Surrogate-model predictions

Si, Fe–Ag defect pair (Fe<sub>i</sub>–Ag<sub>Si</sub>) by ML-predicted HSE06 (remark: shallow levels aren't counted) -> E(0/-1) - E<sub>VBM</sub> 0.71 eV
GaN, Cr–vacancy defect pair (Cr<sub>i</sub>–v<sub>Ga</sub>) by ML-predicted HSE06 -> binding energy of the complex (neutral defects, positive if bound) 6.42 eV